These calculated values have been blurred a little, so none is exact

Formula	Symmetry	System	Method	Rate-limiting migration barrier (within the (0 0 1) plane) [eV]
BeO	P63mc	Na on interstitial sites, q = +1, wurtzite	approximate r2SCAN	0.16